Rough figures, taken from calculations and perturbed at random

We ran approximate HSE06 on Ba on Hf's site next to Lu on Hf's site in monoclinic HfO2 and found that its equilibrium binding energy at mid-gap is -0.13 eV.